Estimates, from a fitted model

# ML-estimated high-frequency dielectric constant; ML-estimated static relative permittivity
ZnP2S4 | 6.2, 10.5
Al0.85Ga0.15N | 4.28, 9.3
Cs2Na3TiI9 | 3.59, 8.0
Cs2Rb2B10O17 | 2.39, 5.3
tetragonal CuLaGaO4 (I4/mmm) | 5.3, 19.3
RbFe4P12 | 17.4, 24.0
Pb1.83Mg0.28Nb1.72O6.39 | 5.7, 84
Fe0.91Cu0.09Cr2S4 | 11.8, 20.9